junction between AlAs1−xSbx (x = 0.9375) and AlAs1−xSbx (x = 0.8125) (substrate: In0.625Al0.375As(001))
functional: ML-HSE06 with spin–orbit coupling
remark: this method failed a lab check
conduction band offset E_c(AlAs0.1875Sb0.8125) − E_c(AlAs0.0625Sb0.9375): 0.00 eV

Si0.65625Ge0.21875Sn0.125/Si0.46875Ge0.53125 on Si(001)
functional: ML-HSE06 with spin–orbit coupling
remark: this method failed a lab check
conduction band offset E_c(Si0.46875Ge0.53125) − E_c(Si0.65625Ge0.21875Sn0.125): 0.14 eV

junction between AlxGa1−xAs (x = 0.125) and Al0.25Ga0.75As0.375P0.625 (substrate: In0.25Al0.75P(110))
functional: ML-HSE06 with spin–orbit coupling
remark: this method failed a lab check
conduction band offset E_c(Al0.25Ga0.75As0.375P0.625) − E_c(Al0.125Ga0.875As): 0.08 eV

junction between HgxCd1−xSe (x = 0.5625) and Hg0.4375Zn0.5Mg0.0625Se0.8125Te0.1875 (substrate: Hg0.4375Mg0.5625Se(110))
functional: ML-HSE06 with spin–orbit coupling
remark: this method failed a lab check
conduction band offset E_c(Hg0.4375Zn0.5Mg0.0625Se0.8125Te0.1875) − E_c(Hg0.5625Cd0.4375Se): 0.40 eV